ML-r2SCAN+rVV10 predicts that Cs2Sn2Se2S (space group #12) has a ΔE_f of -0.95 eV/atom.